Estimates for ideal, clean interfaces

ML-predicted r2SCAN+rVV10 predicts that the A15 Nb3Te (111)/CuAu-type NbIr (101) interface has an ideal work of separation of 3.93 J m⁻².